Predictions of a model fitted to DFT for real and hypothetical materials.

ML-r2SCAN+rVV10 with HSE06 band edges run on LaAs2 (P2_1/c, monoclinic), N atom occupying an As lattice site, in the growth that favours it most (remark: further charges may be stable) finished: ΔE_f(q = 0) with the Fermi energy at the VBM = 2.37 eV